Values estimated by a neural network for materials that may not exist (not first-principles results)

formula	method	work function of Pt minus that of Gd2BiO2 [eV]
Pt(111) [Fm-3m] on top of Gd2BiO2(001) [I4/mmm]	ML-r2SCAN+rVV10	1.80